Machine-learning estimates, not calculations

ML-predicted r2SCAN+rVV10 run on Pm-3m PdCu3(110) on Fm-3m Cu(100) finished: interfacial work of separation = 3.53 J m⁻²
ML-predicted r2SCAN+rVV10 run on CoSi(111)/bcc W(100) finished: interfacial work of separation = 5.32 J m⁻²
ML-predicted r2SCAN+rVV10 run on Pm-3m HoHg(111) on Fm-3m ZrO2(110) (remark: this method failed a lab check: work of separation) finished: interfacial work of separation = 1.96 J m⁻²
ML-predicted r2SCAN+rVV10 run on TaB2(0001)/MgB9N(0001) (remark: this method failed a lab check: work of separation) finished: interfacial work of separation = 4.31 J m⁻²
ML-predicted r2SCAN+rVV10 run on NbAs2(20-1)/Ag2BaS2(10-11) (remark: this method failed a lab check: work of separation) finished: interfacial work of separation = 0.88 J m⁻²
ML-predicted r2SCAN+rVV10 run on Fm-3m NaH(100) on R-3m SrCN2(11-20) finished: interfacial work of separation = 0.4 J m⁻²
ML-predicted r2SCAN+rVV10 run on Fm-3m Cu(100) on R-3m CuRhO2(10-14) (remark: this method failed a lab check: work of separation) finished: interfacial work of separation = 2.28 J m⁻²
ML-predicted r2SCAN+rVV10 run on In(101)/NiMnSb(110) finished: interfacial work of separation = 1.53 J m⁻²